Surrogate-model predictions

When the complex formed by a vanadium-for-Si substitution and a W-for-C substitution in 4H-CSi (P6₃mc) is calculated with ML-HSE06, the binding energy (positive if they attract) (between neutral defects) is 2.12 eV.